Q: What does ML-r2SCAN give for Ge3Ir2Zn4 (space group C2/m)?
A: The bulk modulus under hydrostatic loading is 124 GPa.

Task: estimate the ML-r²SCAN+rVV10 result for lead gadolinium gold selenide (PbGdAuSe3) (space group Cmcm).
Answer: bulk modulus under hydrostatic loading 52 GPa

Q: What does ML-r2SCAN give for Mn2SCo3 (space group P4/mmm)?
A: The bulk modulus under hydrostatic loading is 167 GPa.

Task: estimate the ML-r2SCAN result for intermetallic YZn2 (space group R-3c).
Answer: bulk modulus under hydrostatic loading 74 GPa

Task: estimate the ML-r2SCAN result for sodium lead fluoride (Na2PbF6) (space group P42/mnm).
Answer: bulk modulus under hydrostatic loading 37 GPa

Q: What does ML-r2SCAN give for intermetallic La8IrIn2 (space group C2/m)?
A: The bulk modulus under hydrostatic loading is 39 GPa.

Task: estimate the ML-r2SCAN result for cerium iridium hafnium hydride (CeIrHfH2) (space group P63/mmc).
Answer: bulk modulus under hydrostatic loading 114 GPa

Q: What does ML-r2SCAN give for RbBa2Sb2As4Au4 (space group C2)?
A: The bulk modulus under hydrostatic loading is 41 GPa.

Task: estimate the ML-r2SCAN result for Sc4MgCu3 (space group P4/mmm).
Answer: bulk modulus under hydrostatic loading 78 GPa

Q: What does ML-r2SCAN give for FeRh4ZnSn2 (space group P4/mmm)?
A: The bulk modulus under hydrostatic loading is 197 GPa.

Q: What does ML-r2SCAN give for intermetallic CsLaCr3 (space group Pm-3n)?
A: The bulk modulus under hydrostatic loading is 29 GPa.

Task: estimate the ML-r²SCAN+rVV10 result for intermetallic BiSrLa2 (space group P-4n2).
Answer: bulk modulus under hydrostatic loading 34 GPa

Q: What does ML-r2SCAN give for intermetallic Pd5Al3 (space group Pbam)?
A: The bulk modulus under hydrostatic loading is 175 GPa.

Task: estimate the ML-r2SCAN result for strontium gallium nitride (SrGaN) (space group P42/mmc).
Answer: bulk modulus under hydrostatic loading 69 GPa

Q: What does ML-r2SCAN give for calcium tin selenide (CaSn4Se8) (space group P-62m)?
A: The bulk modulus under hydrostatic loading is 27 GPa.

Q: What does ML-r²SCAN+rVV10 give for magnesium gold nitride (Mg2AuN) (space group R-3m)?
A: The bulk modulus under hydrostatic loading is 93 GPa.

Q: What does ML-r2SCAN give for MgCrSn4 (space group C2/m)?
A: The bulk modulus under hydrostatic loading is 49 GPa.

Task: estimate the ML-r2SCAN result for intermetallic Mg2AgIn3 (space group R32).
Answer: bulk modulus under hydrostatic loading 50 GPa

Task: estimate the ML-r2SCAN result for zinc cobalt germanide (Zn6CoGe5) (space group Pnma).
Answer: bulk modulus under hydrostatic loading 82 GPa

Q: What does ML-r2SCAN give for Cr8Si (space group I4/mmm)?
A: The bulk modulus under hydrostatic loading is 107 GPa.

Task: estimate the ML-r2SCAN result for Pd3CuAl2 (space group P4/mmm).
Answer: bulk modulus under hydrostatic loading 171 GPa

Q: What does ML-r2SCAN give for La2Cu2Se3S (space group Cmmm)?
A: The bulk modulus under hydrostatic loading is 71 GPa.

Task: estimate the ML-r²SCAN+rVV10 result for cesium potassium oxide (CsKO) (space group I4/mmm).
Answer: bulk modulus under hydrostatic loading 24 GPa

Q: What does ML-r2SCAN give for intermetallic Pd3AgGa2 (space group P4/mmm)?
A: The bulk modulus under hydrostatic loading is 149 GPa.

Q: What does ML-r2SCAN give for potassium silicide (KSi) (space group I41/acd)?
A: The bulk modulus under hydrostatic loading is 18 GPa.

Task: estimate the ML-r2SCAN result for hafnium titanium arsenide (HfTi3As) (space group C2/m).
Answer: bulk modulus under hydrostatic loading 124 GPa

Q: What does ML-r2SCAN give for HfTa2B6 (space group P6/mmm)?
A: The bulk modulus under hydrostatic loading is 294 GPa.

Task: estimate the ML-r2SCAN result for W5As4 (space group I4/m).
Answer: bulk modulus under hydrostatic loading 178 GPa

Task: estimate the ML-r2SCAN result for Li4Fe2Ge2O9 (space group P21/c).
Answer: bulk modulus under hydrostatic loading 79 GPa

Q: What does ML-r²SCAN+rVV10 give for scandium plutonium zirconium selenide (Sc3Pu3ZrSe8) (space group R-3m)?
A: The bulk modulus under hydrostatic loading is 70 GPa.

Task: estimate the ML-r²SCAN+rVV10 result for Ge2TeS5 (space group I-42d).
Answer: bulk modulus under hydrostatic loading 14 GPa

Task: estimate the ML-r2SCAN result for Rh4NiZn5 (space group P4/mmm).
Answer: bulk modulus under hydrostatic loading 189 GPa